Surrogate-model predictions

ML-r²SCAN+rVV10 run on yttrium (0001)/PdCoO2 (01−12) (remark: this method has passed no lab check, and failed one on pairs that react) finished: work of separation = 3.9 J m⁻²
ML-r²SCAN+rVV10 run on P4/mmm Ba2Nb5O9(001) on Cmcm Sr3Sn2O7(100) (remark: this method failed a lab check: work of separation) finished: work of separation = 2.4 J m⁻²
ML-r²SCAN+rVV10 run on niobium (110)/thorium dioxide (111) (remark: this method failed a lab check: a work of adhesion's change between two substrates) finished: work of separation = 1.5 J m⁻²
ML-r²SCAN+rVV10 run on LiPb (11-20)/yttrium niobate (010) junction (remark: this method failed a lab check: work of separation) finished: work of separation = 0.8 J m⁻²
ML-r²SCAN+rVV10 run on Pd2B (101)/lanthanum borate (100) junction (remark: this method failed a lab check: work of separation) finished: work of separation = 0.8 J m⁻²
ML-r²SCAN+rVV10 run on platinum diselenide (0001)/niobium diantimonide (20-1) junction finished: work of separation = 0.5 J m⁻²
ML-r²SCAN+rVV10 run on Im-3m Cr(110) on R-3c LaAlO3(11-20) (remark: this method failed a lab check: work of separation) finished: work of separation = 2 J m⁻²
ML-r²SCAN+rVV10 run on Hf3AlN (021)/Ta4N5 (001) junction finished: work of separation = 3.3 J m⁻²
ML-r²SCAN+rVV10 run on nickel (111)/Mo-ended dimolybdenum boride (001) (remark: this method has passed no lab check, and failed one on pairs that react) finished: work of separation = 4.9 J m⁻²
ML-r²SCAN+rVV10 run on tetragonal yttrium disilicide (001)/Co2MnSi (211) junction finished: work of separation = 3.5 J m⁻²
ML-r²SCAN+rVV10 run on β-W (100)/Ru4Si3 (001) junction finished: work of separation = 5.2 J m⁻²
ML-r²SCAN+rVV10 run on I4/mcm Ta5Si3(110) on Fd-3m MgCu2(100) finished: work of separation = 3.7 J m⁻²
ML-r²SCAN+rVV10 run on vanadium pentoxide (001)/bismuth sulfide (100) junction finished: work of separation = 0.2 J m⁻²
ML-r²SCAN+rVV10 run on Pm-3m TaIr3(110) on F-43m BN(110) (remark: this method failed a lab check: work of separation) finished: work of separation = 2.2 J m⁻²
ML-r²SCAN+rVV10 run on nickel carbide (10-14)/trinickel silicide (100) junction finished: work of separation = 4.4 J m⁻²
ML-r²SCAN+rVV10 run on R-3m MoB2(01-12) on P63mc CdBr2(0001) [4H polytype] (remark: this method failed a lab check: work of separation) finished: work of separation = 0.6 J m⁻²
ML-r²SCAN+rVV10 run on Pmmn Cu3Ge(100) on R-3c Ga2O3(0001) (remark: this method failed a lab check: work of separation) finished: work of separation = 1 J m⁻²
ML-r²SCAN+rVV10 run on TaNi3 (010)/lithium telluride (110) junction (remark: this method failed a lab check: work of separation) finished: work of separation = 1.7 J m⁻²
ML-r²SCAN+rVV10 run on HoHg (110)/Ba3As2O8 (0001) junction (remark: this method failed a lab check: work of separation) finished: work of separation = 1 J m⁻²
ML-r²SCAN+rVV10 run on Bi(0001) on NaCl(110) (rock salt structure) (remark: this method failed a lab check: a work of adhesion's change between two substrates) finished: work of separation = 0.2 J m⁻²
ML-r²SCAN+rVV10 run on YAg (111)/thorium mononitride (100) junction finished: work of separation = 1.9 J m⁻²
ML-r²SCAN+rVV10 run on Nb4O5 (100)/magnesium stannide (110) junction (remark: this method failed a lab check: work of separation) finished: work of separation = 2 J m⁻²
ML-r²SCAN+rVV10 run on magnesium aluminate (100)/CaGeN2 (001) junction finished: work of separation = 3.1 J m⁻²
ML-r²SCAN+rVV10 run on potassium telluride (110)/cobalt chromite (110) junction finished: work of separation = 1.1 J m⁻²